These calculated values have been blurred a little, so none is exact

polar orthorhombic HfO2 [Pca21], C–Ti complex (C_O–Ti_Hf); approximate hybrid DFT (HSE06) (remark: the host may rearrange around C_O–Ti_Hf(+4)); charge-state transition level (4+/2+) referenced to the VBM: 2.55 eV
alpha-Al2O3 [R-3c], C–Y complex (C_Al–Y_Al); approximate hybrid DFT (HSE06) (remark: the host may rearrange around C_Al–Y_Al(+3)); pair binding energy (> 0 is attractive) for C_Al^•• + Y_Al^• ⇌ (C_Al-Y_Al)^•••: 0.1 eV
diamond cubic Si [Fd-3m], Bi–Ge complex (Bi_Si–Ge_Si); approximate hybrid DFT (HSE06); pair binding energy (> 0 is attractive) for Bi_Si^• + Ge_Si^× ⇌ (Bi_Si-Ge_Si)^•: 0.07 eV
SiC [F-43m], Na migration by the interstitial mechanism, 3C, charge +1; approximate DFT (r2SCAN); migration barrier for 3D diffusion: 2.45 eV
α-quartz SiO2 [P3221], Ge–N complex (Ge_Si–N_O); approximate hybrid DFT (HSE06); pair binding energy (> 0 is attractive) for Ge_Si^× + N_O^• ⇌ (Ge_Si-N_O)^•: -0.53 eV
α-Ge, S–vacancy complex (S_Ge–v_Ge); approximate hybrid DFT (HSE06); pair binding energy (> 0 is attractive) for E_F at the VBM: 1.99 eV
cubic Y2O3 [Ia-3], Ca on Y's site next to Si on Y's site; approximate hybrid DFT (HSE06) (remark: some electrons of Si_Y(-2) may be the host's own); pair binding energy (> 0 is attractive) for E_F at the CBM: -0.28 eV
hafnon (HfSiO4), B–Ti complex (B_Si–Ti_Hf); approximate hybrid DFT (HSE06) (remark: the host may rearrange around B_Si–Ti_Hf(+1)); pair binding energy (> 0 is attractive) for B_Si^• + Ti_Hf^× ⇌ (B_Si-Ti_Hf)^•: 0.33 eV